Estimates, from a fitted model

# ML-estimated Young's modulus [GPa]; ML-estimated formation enthalpy [eV/atom]; ML-estimated characteristic Debye temperature [K]; ML-estimated melting point T_m [K]; ML-estimated thermal conductivity [W/(m K)]
Al5Cu3Ni2 is 180 -0.40 462 1278 64
Mg3Si9B36N is 280 -0.16 980 1916 16
Rb$_6$Si$_3$SnO$_{11}$ is 62 -2.5 312 1327 1.1
Li$_{0.9}$S$_{0.1}$ is 18 -0.42 377 632 40
Cu2SiO4 is 140 -1.8 479 1477 5.4
VHoS$_4$ is 60 -1.4 268 1489 2.3
Tb$_3$Au$_4$Ge$_4$ is 110 -0.71 249 1524 11
AlBRu is 310 -0.51 602 1886 24
Nb5.6Co7.4 is 230 -0.18 388 1585 9
Y$_2$C$_2$O$_7$ is 140 -2.8 514 1500 2.8
Hf$_6$GaGeO$_4$ is 220 -2.1 333 2309 6.6
Ti$_{0.36}$Ta$_{0.43}$V$_{0.1995}$Cd$_{0.0105}$S (space group Fm$\bar{3}$m) is 180 -1.3 362 1899 2.7
Pt$_2$Si$_{0.95}$Ge$_{0.05}$C is 200 -0.27 306 1505 17
Ta0.97V0.03C is 513 -0.73 598 3913 43
Al$_{1.4643}$Y$_{1.4643}$Ni$_{2.0495}$O$_{0.022}$ is 120 -0.61 342 1423 17
nickel pernitride (NiN$_2$) is 310 0.24 632 1238 32
Ta$_{0.54}$Fe$_{0.37}$Al$_{0.0873}$Sn$_{0.0027}$ is 250 -0.18 337 1918 11
Ag$_3$Si is 100 0.04 251 1040 48
BRh$_2$ is 200 -0.26 371 1614 20
ErV$_2$ is 67 0.01 206 1522 9
Se4Rh is 90 -0.37 252 1004 3.5
SrBaClN is 64 -1.7 245 1415 1.3
SiBMo (space group Cmcm) is 430 -0.45 720 2170 30
VC$_{0.748}$In$_{0.132}$ is 320 -0.50 645 2269 16